At the ML-r2SCAN+U level, CaInO5As (space group P2_1/c, #14) shows an estimated bandgap of 3.05 eV.
According to ML-r2SCAN, BiPd6Sc (112) (space group P4/mmm, #123) has a vacuum work function of 4.52 eV.